{"compound": "C2/c CaGa₄O₇(201̄)/F4̄3m BP(111)B heterojunction", "method": "ML-r2SCAN+rVV10 with HSE06 band edges", "valence offset (film less substrate) [eV]": -3.2}
{"compound": "I4̄2d CuInS₂(110)/P4mm BaTiO₃(210) heterojunction, lattice match 4", "method": "ML-r2SCAN+rVV10 with HSE06 band edges", "valence offset (film less substrate) [eV]": 2.0}
{"compound": "Ia-3 Pr2O3(110) on P63/m LaBr3(10-11)", "method": "ML-r2SCAN+rVV10 with HSE06 band edges", "remark": "4f levels left out", "valence offset (film less substrate) [eV]": 0.5}
{"compound": "Cmcm InPO₄(011)/Ia3̄ Lu₂O₃(100) heterojunction", "method": "ML-r2SCAN+rVV10 with HSE06 band edges", "valence offset (film less substrate) [eV]": -0.7}
{"compound": "P63/mmc LiO(10-10) on P-4m2 InGaSb2(100) [zincblende (110)]", "method": "ML-r2SCAN+rVV10 with HSE06 band edges", "valence offset (film less substrate) [eV]": -0.9}
{"compound": "P3̄m1 MgO₂H₂(0001)/F4̄3m ZnTe(111)A heterojunction, lattice match 3", "method": "ML-r2SCAN+rVV10 with HSE06 band edges", "valence offset (film less substrate) [eV]": -1.9}
{"compound": "I4/mmm Rb₂HgO₂(001)/F4̄3m TiNiSn(110) heterojunction", "method": "ML-r2SCAN+rVV10 with HSE06 band edges", "valence offset (film less substrate) [eV]": -0.6}
{"compound": "C2/m Gd₃BiO₃(201̄)/P3̄m1 BaMg₂As₂(0001) heterojunction", "method": "ML-r2SCAN+rVV10 with HSE06 band edges", "remark": "4f levels left out", "valence offset (film less substrate) [eV]": 1.6}
{"compound": "F4̄3m SiGe(110)/Fm3̄m ZrO₂(110) heterojunction", "method": "ML-r2SCAN+rVV10 with HSE06 band edges", "valence offset (film less substrate) [eV]": 4.1}
{"compound": "Ibam SiS₂(010)/Pmn2₁ Cu₂MgSiSe₄(010) heterojunction", "method": "ML-r2SCAN+rVV10 with HSE06 band edges", "valence offset (film less substrate) [eV]": -1.5}
{"compound": "Cmce KO(110)/Pm3̄m BaZrO₃(100) heterojunction", "method": "ML-r2SCAN+rVV10 with HSE06 band edges", "valence offset (film less substrate) [eV]": 0.8}
{"compound": "Pnma SrHfO₃(010)/R3̄m Ba₃V₂O₈(0001) heterojunction", "method": "ML-r2SCAN+rVV10 with HSE06 band edges", "valence offset (film less substrate) [eV]": 1.0}
{"compound": "Fm3̄m NaBr(100)/P4/nmm NdSF(001) heterojunction", "method": "ML-r2SCAN+rVV10 with HSE06 band edges", "remark": "4f levels left out", "valence offset (film less substrate) [eV]": -1.0}
{"compound": "Fddd Sc₂Se₃(001)/F4̄3m BeS(110) heterojunction", "method": "ML-r2SCAN+rVV10 with HSE06 band edges", "valence offset (film less substrate) [eV]": 1.4}
{"compound": "F4̄3m AlAs(110)/Fd3̄m Bi₂Sn₂O₇(110) heterojunction", "method": "ML-r2SCAN+rVV10 with HSE06 band edges", "valence offset (film less substrate) [eV]": 2.0}
{"compound": "R-3 La4Ti3O12(01-12) on Fm-3m MnS(100)", "method": "ML-r2SCAN+rVV10 with HSE06 band edges", "valence offset (film less substrate) [eV]": -2.6}
{"compound": "R3̄m NaScO₂(101̄4)/P4/nmm Bi₂OS₂(001) heterojunction", "method": "ML-r2SCAN+rVV10 with HSE06 band edges", "valence offset (film less substrate) [eV]": -1.2}
{"compound": "P4₂/mnm GeO₂(110)/R3̄m RbHoS₂(112̄0) heterojunction, lattice match 2", "method": "ML-r2SCAN+rVV10 with HSE06 band edges", "remark": "4f levels left out", "valence offset (film less substrate) [eV]": -2.2}
{"compound": "I4̄3d Bi₄Si₃O₁₂(110)/I4/mmm Ba₂ZrS₄(001) heterojunction", "method": "ML-r2SCAN+rVV10 with HSE06 band edges", "valence offset (film less substrate) [eV]": -1.2}
{"compound": "Pnma PrScO₃(100)/I222 Ag₂BaSnSe₄(001) heterojunction", "method": "ML-r2SCAN+rVV10 with HSE06 band edges", "remark": "4f levels left out", "valence offset (film less substrate) [eV]": -2.8}
{"compound": "R3m Sb₂TeSe₂(0001)/Cmcm Gd₃NbO₇(010) heterojunction", "method": "ML-r2SCAN+rVV10 with HSE06 band edges", "remark": "4f levels left out", "valence offset (film less substrate) [eV]": 1.7}
{"compound": "P4/nmm TmOI(001)/P4/nmm ThOTe(001) heterojunction, lattice match 2", "method": "ML-r2SCAN+rVV10 with HSE06 band edges", "remark": "4f levels left out", "valence offset (film less substrate) [eV]": -1.3}
{"compound": "P3̄m1 MgBe₂N₂(101̄1)/I4₁/amd NbBO₄(110) heterojunction", "method": "ML-r2SCAN+rVV10 with HSE06 band edges", "valence offset (film less substrate) [eV]": 3.3}
{"compound": "Cc Cu2GeS3(010) on P42/mmc PtS(110)", "method": "ML-r2SCAN+rVV10 with HSE06 band edges", "valence offset (film less substrate) [eV]": 0.2}
{"compound": "P4₂/mnm ZnF₂(100)/6H SiC(101̄0) heterojunction", "method": "ML-r2SCAN+rVV10 with HSE06 band edges", "valence offset (film less substrate) [eV]": -3.5}
{"compound": "P21/c ZnAs2(100) on R-3c LaAlO3(01-12)", "method": "ML-r2SCAN+rVV10 with HSE06 band edges", "valence offset (film less substrate) [eV]": 2.7}
{"compound": "Pnma GdGaO₃(100)/R3̄m CdCl₂(0001) heterojunction", "method": "ML-r2SCAN+rVV10 with HSE06 band edges", "remark": "4f levels left out", "valence offset (film less substrate) [eV]": 1.3}
{"compound": "F4̄3m CdS(110)/P3̄m1 La₂O₃(0001) heterojunction, lattice match 3", "method": "ML-r2SCAN+rVV10 with HSE06 band edges", "valence offset (film less substrate) [eV]": 0.7}
{"compound": "Fm3̄m RbF(100)/P2₁/c La₂Si₂O₇(011) heterojunction", "method": "ML-r2SCAN+rVV10 with HSE06 band edges", "valence offset (film less substrate) [eV]": -2.1}
{"compound": "R3̄m Ca₂PI(101̄1)/F4̄3m ScAuSn(110) heterojunction", "method": "ML-r2SCAN+rVV10 with HSE06 band edges", "valence offset (film less substrate) [eV]": -1.6}
{"compound": "Pn3̄m Cu₂O(110)/Fm3̄m LiF(100) heterojunction", "method": "ML-r2SCAN+rVV10 with HSE06 band edges", "valence offset (film less substrate) [eV]": 5.3}
{"compound": "P4̄2₁m BaTe₃(100)/Fd3̄m Si(110) heterojunction", "method": "ML-r2SCAN+rVV10 with HSE06 band edges", "valence offset (film less substrate) [eV]": -0.3}